compound  symmetry  system  functional  remark  result
InO2H  P2_13  -  ML-GW (G₀W₀@r²SCAN)  -  estimated band gap 3.98 eV
Ga4In8Cd3Sb12S3  P-1  point defect V_Sb, at the allowed chemical potentials that minimize its formation energy  ML-r²SCAN+rVV10 with HSE06 band edges  further charges may be stable  formation energy with Fermi level in mid gap 1.73 eV
C6H10KNO2  P-1  -  ML-r²SCAN+rVV10  -  shear modulus 6.4 GPa
interface between a-Al0.9Zn0.1O1.45 and GaAs  -  -  ML-r²SCAN with hybrid band edges  a learned potential made the glass; this method failed a lab check  electron barrier 1.89 eV
film of cubic Sc4C3(100) on cubic BaSnO3(100)  -  -  ML-r²SCAN+rVV10 with HSE06 band edges  -  valence offset (film less substrate) 3.48 eV
Al2ZnO4  Fd-3m  (100) slab  ML-DFT-r2SCAN  -  adsorption energy of NH3 by r2SCAN -1.57 eV
MnAu2K2  Immm  (100) slab  ML-r²SCAN+rVV10  -  surface energy 0.45 J/m²
PtRb2Te2  Immm  -  ML-r²SCAN+rVV10  -  electron effective mass 0.52 electron masses
MgRhF5  C2/c  -  ML-DFT-HSE06  -  electronic permittivity 2.47
orthorhombic RuMoP  -  -  ML-DFT-r2SCAN  -  plasma frequency 2.10 eV
ThMn8AlGe7Os2  R3  -  ML-DFT-r2SCAN  -  estimated band gap 0.00 eV
Hf6AuSb2  P-62m  -  ML-DFT-r2SCAN  -  shear modulus 70 GPa
Mg4Te3Se  P-43m  migration of the Mg interstitial, ion charge: 2, path: the easiest  ML-HSE06 on a learned potential's paths  -  migration barrier 0.79 eV
interface between a-Al0.7Si0.3O1.65 and In2AsP  -  -  ML-r²SCAN with hybrid band edges  a learned potential made the glass; this method failed a lab check  electron barrier 3.81 eV
SnPtPdBa  Pmma  one platinum and one tin atom with their lattice sites swapped, charge: 0  ML-DFT-r2SCAN  -  energy to exchange two nearby atoms 1.48 eV
amorphous La95Ti5 oxide  -  -  ML-r²SCAN+rVV10  a learned potential made the glass  Young's modulus 77 GPa
Cu4As3  I-43d  (211) slab  ML-DFT-r2SCAN  -  surface energy 0.57 J/m²
PbZnCa3Na2S6  P2  -  ML-DFT-HSE06  -  electronic permittivity 5.10
glassy Si0.67B0.33OxNy (N/(N+O) = 0.33)  -  -  ML-r²SCAN+rVV10  a learned potential made the glass  formation energy -2.14 eV/atom
Li2V4O11  C2  -  ML-r²SCANh  without LO-TO splitting  highest zone-center phonon 1063 cm⁻¹
a-SiO2/a-HfO2 (oxide layer: 75% Ce + 25% U)  -  -  ML-DFT-r2SCAN  a learned potential made the glass; this method failed a lab check; the HfO2 is largely crystalline  threshold shift -0.432 V
Tl3B6H6S8  F222  -  ML-r²SCAN+rVV10  -  estimated band gap 2.64 eV
ScAl7P8  P3m1  Sc on Al's site, in the growth that favours it most  ML-r²SCAN with HSE06 band edges  further charges may be stable  formation energy with Fermi level in mid gap 1.05 eV
SrGa2O(BO3)2  Cm  (010) surface  ML-DFT-r2SCAN  -  surface energy 1.09 J/m²